These calculated values have been blurred a little, so none is exact.

Checked the approximate PBE0 double donor level (+2/+1) above E_v for a Si antisite on the Hf site adjacent to a Si antisite on the Hf site in zircon-type hafnium silicate and got about 1.31 eV.
For a system consisting of Al on Si's site next to a vacancy of N in beta-Si3N4 (P63/m) (remark: at or just beyond a band edge in HSE06), the approximate r²SCAN triple acceptor level (-2/-3) above E_v is 5.47 eV.
According to approximate r²SCAN, the triple acceptor level (-2/-3) above E_v for a W-on-Hf substitution adjacent to a Mg-on-Hf substitution in m-hafnium oxide equals 5.26 eV.
For an Y-on-Al substitution adjacent to a B-on-Al substitution in 2H-aluminum nitride, the donor level (+1/0) above E_v at the approximate PBE0 level of theory is 1.4 eV.
Approximate PBE0 | a Zr-on-La substitution adjacent to a N-on-O substitution in hexagonal lanthanum oxide (remark: the host may rearrange around N_O–Zr_La(+6); N_O–Zr_La(+6) may not be converged; the host may rearrange around N_O–Zr_La(+5); N_O–Zr_La(+5) may not be converged) | transition level (+6/+5) above E_v | 1.76 eV
Note on a B vacancy adjacent to an O-on-N substitution in h-boron nitride: double acceptor level (-1/-2) above E_v with approximate HSE06 is 3.93 eV.
Approximate r²SCAN puts the double donor level (+2/+1) above E_v for a N vacancy adjacent to a S-on-N substitution in wurtzite gallium nitride at 1.47 eV.
Next is a Hf vacancy adjacent to a Ti-on-Hf substitution in zircon-type hafnium silicate (remark: the host may rearrange around Ti_Hf–v_Hf(+2); the host may rearrange around Ti_Hf–v_Hf(+1)), where approximate r²SCAN puts the double donor level (+2/+1) above E_v at -0.3 eV.
The value we adopt for the approximate r²SCAN transition level (0/-2) above E_v of a Ga-on-Hf substitution adjacent to an Al-on-Hf substitution in monoclinic ordered Hf0.5Zr0.5O2 (No. 7, an ordered alloy) (remark: the host may rearrange around Al_Hf–Ga_Hf(0)) is about 1.10 eV.
For an O vacancy adjacent to a Mg-on-Zr substitution in monoclinic zirconia (No. 14), the acceptor ionization energy (0/-1) expected from approximate PBE0 is about 4.7 eV.
The approximate r²SCAN functional places the acceptor ionization energy (0/-1) for a N-on-S substitution adjacent to a Cl-on-S substitution in 2H-molybdenum disulfide (No. 194) at about 1.04 eV.
